Predictions of a model fitted to DFT for real and hypothetical materials (not simulated directly)

tetragonal ordered RhIn0.75Al0.25 (P4/mmm) by ML-r2SCAN => heat of formation -0.67 eV atom⁻¹
AgCu2AsS4 (I-42m), Cu vacancy by ML-r2SCAN with HSE06 band edges (remark: further charges may be stable) => (−1/0) acceptor level above the valence band 0.02 eV
monoclinic CaNiSnN2(102) surface (Pm) by ML-r2SCAN => specific surface energy 0.88 J m⁻²
tetragonal Mg9Zn3Te4S8(210) surface (P4_2/mnm) by ML-r2SCAN+rVV10 => specific surface energy 0.64 J m⁻²